- amorphous Si45Ca40Al8N7 oxynitride with 46% N: ML-r²SCAN+rVV10 (remark: a learned potential made the glass) energy of formation -2.26 eV atom⁻¹
- glassy 46.2HfO2·22.4Ta2O5·17.5Al2O3·14SrO: ML-r²SCAN+rVV10 (remark: a learned potential made the glass) energy of formation -3.35 eV atom⁻¹